{"compound": "La2HfCuNi2O8", "space_group": "C2/m", "method": "ML-r2SCAN+U", "remark": "without LO-TO splitting", "highest zone-center phonon frequency [cm⁻¹]": 710}
{"compound": "Mg2SnGeSbP9", "space_group": "P21", "method": "ML-r²SCAN", "remark": "without LO-TO splitting", "highest zone-center phonon frequency [cm⁻¹]": 436}
{"compound": "Ba2Nb2O7", "space_group": "C2/m", "method": "ML-r²SCAN", "remark": "without LO-TO splitting", "highest zone-center phonon frequency [cm⁻¹]": 881}
{"compound": "Hf1 Hg1 Li10 Nb1 O10", "space_group": "P3̄1m, no. 162", "method": "ML-r²SCAN", "remark": "without LO-TO splitting", "highest zone-center phonon frequency [cm⁻¹]": 747}
{"compound": "Ca1 Mn3 O8 Si2", "space_group": "Pmn2₁, no. 31", "method": "ML-r2SCAN+U", "remark": "without LO-TO splitting", "highest zone-center phonon frequency [cm⁻¹]": 990}
{"compound": "As1 Cu1 Pt5", "space_group": "P4/mmm, no. 123", "method": "ML-r²SCAN", "remark": "without LO-TO splitting", "highest zone-center phonon frequency [cm⁻¹]": 234}
{"compound": "Ta6V2PS7O14", "space_group": "P21", "method": "ML-r2SCAN+U", "remark": "without LO-TO splitting", "highest zone-center phonon frequency [cm⁻¹]": 969}
{"compound": "In1 O7 Rb1 V2", "space_group": "Pna2₁, no. 33", "method": "ML-r²SCAN", "remark": "without LO-TO splitting", "highest zone-center phonon frequency [cm⁻¹]": 1007}